compound & theory & remark & hole barrier from the first layer into the second [eV] \\
\hline
junction between In$_{0.3125}$Al$_{0.5625}$Ga$_{0.125}$N and AlN on a (0001) GaN substrate & ML-HSE06 + spin-orbit coupling & this method failed a lab check & 0.57 \\